Hf2Ir4Nb5Rh6Sn3 (space group No. 166) by ML-r²SCAN (remark: without LO-TO splitting) => highest Γ-point phonon frequency 225 1/cm
BiMg2O6P (space group No. 1) by ML-r²SCAN (remark: without LO-TO splitting) => highest Γ-point phonon frequency 1075 1/cm
BaGa4Se7 (space group No. 7) by ML-r2SCAN+rVV10 (remark: without LO-TO splitting) => highest Γ-point phonon frequency 297 1/cm
La6O20P4Sr (space group No. 90) by ML-r²SCAN (remark: without LO-TO splitting) => highest Γ-point phonon frequency 1079 1/cm